Q: What does ML-DFT (r2SCAN) give for CsRbTeNO (space group R3m)?
A: The electronic contribution to the dielectric constant from r2SCAN is 3.57.

Q: What does ML-hybrid DFT (HSE06) give for a substitutional magnesium impurity at the bismuth site in BiAlNi<sub>2</sub>Hf<sub>2</sub> (space group I222) (remark: further charges may be stable)?
A: The acceptor ionization energy (0/-) is 0.02 eV.